formula, space group, case, functional, remark, result
"amorphous SiAlBZrON (28 at.% Si, 5.5 at.% Al, 3.5 at.% B, 2.4 at.% Zr, 33.3 at.% O and 27.3 at.% N)", -, -, ML-r2SCAN+rVV10, a learned potential made the glass, Young's modulus 144 GPa
tetragonal TiGeBi, I4/mmm, -, ML-r2SCAN+rVV10, -, formation energy from the elements -0.26 eV per atom
monolayer BiOI on MoSi2(110), -, -, ML-r2SCAN+rVV10, -, work per unit area to rigidly separate the interface 0.59 J m-2
monoclinic AgInW2O8, C2/c, (310)-oriented surface, ML-DFT (r2SCAN), -, valence band maximum below the vacuum level 6.68 eV
orthorhombic HgBeS2, Pna21, "Cl-for-S substitution, at the allowed chemical potentials that minimize its formation energy", ML-r2SCAN with HSE06 band edges, further charges may be stable, formation energy with the Fermi level at midgap 0.45 eV
monoclinic KSi2As3, C2/c, -, ML-DFT (r2SCAN), -, mean κ_lat at room temperature with no phonon–isotope scattering (r2SCAN phonon BTE) 1.56 W/m·K
cubic V3BiAs, Im-3m, -, ML-DFT (r2SCAN), -, bulk elastic modulus 87 GPa
monoclinic RbH6C11N9, P21, -, ML-r2SCAN+rVV10, -, effective mass of a hole (m*_h) 13.6 mₑ
monoclinic La5O2NS4, C2/m, F-for-S substitution, ML-hybrid DFT (HSE06), further charges may be stable, charge-state transition level (0/+1) referenced to the VBM 2.21 eV
tetragonal CaPt(CN)4, I4/m, "C–Ca antisite pair, charge: 0", ML-DFT (r2SCAN), -, site-exchange energy for two neighboring atoms 6.62 eV
Sb(0001) on Li3PO4(110) (lithiophosphate structure), -, -, ML-r2SCAN+rVV10 with HSE06 band edges, -, n-type barrier height 5.33 eV
trigonal ZnCd2O3, P-3m1, -, ML-DFT (r2SCAN), without LO-TO splitting, highest Γ-point phonon frequency 483 1/cm